We used a machine-learned model to estimate what the named method would give for every value below; these are not calculations or measurements. Some random noise has been added.

Entry for a complex of the Cl_O substitutional defect and Fe occupying one Ge site at nearest-neighbour separation in GeO2 (P3121): ML-HSE06 association energy (energy released on pairing, with all species neutral) = about 4.9 eV.
Going by ML-HSE06, the pair binding strength (energy by which the neutral pair lies below its separate neutral constituents) for the nearest-neighbour pair of substitutional Pt on the Ge site and Cr on a host lattice site in germanium should be 0.60 eV.
The ML-r2SCAN number for the interface segregation energy (lowest-energy interface site minus semiconductor bulk site) of one vanadium atom in an interstitial position located at the Ge(001)/amorphous Zr0.8Sc0.2O1.9 boundary (remark: an idealized interface; a learned potential made the glass) is -2.63 eV.
Going by ML-HSE06, the interstitial trapping energy for interstitial Co added to the vacancy-centred GeV cluster in silicon (remark: all defects neutral) should be 4.2 eV.
Note on substitutional Bi on the Ge site at the interface of Ge(111) with an overlayer of PdSi (MnP type) (remark: an idealized interface): segregation energy (final minus initial energy as the dopant leaves the semiconductor interior for the best interface site) with ML-r2SCAN is -1.22 eV.
Turning to one Ga atom in place of a host Si atom at the Si(111) face beneath a layer of Lu3Si5 (AlB2 type with ordered vacancies) (remark: an idealized interface), the ML-r2SCAN bulk-to-interface transfer energy (dopant energy at the best interface site minus that in the semiconductor) amounts to about -0.86 eV.
According to ML-r2SCAN, the separation energy per unit area (after relaxation, impurity kept on the side that minimizes the energy) for In(101) on Nb-ended aluminium diboride-type NbB2(0001) with O at 6.7 atoms per nm² where the two meet (remark: not checked against measurements) equals 0.9 J/m2.
For the pair dissociation energy (energy needed to split the neutral pair into isolated neutral defects) of a pair of adjacent defects in anatase TiO2 comprising Bi at a site normally held by O and one Pd atom in an interstitial position, ML-HSE06 yields about 3.2 eV.
For the Au(001)-on-NaF(001) (rock salt structure) interface carrying O at an areal density of 12.4 nm^-2 (remark: this method failed a lab check: a work of adhesion's change between two substrates), ML-r2SCAN+rVV10 gives the relaxed interfacial work of separation as 0.6 J/m2.
ML-HSE06 | the nearest-neighbour configuration of Co at an interstitial site and one Cl atom in an interstitial position in 3C-SiC | pair binding energy (neutral charge states, negative if unbound) | 2.02 eV
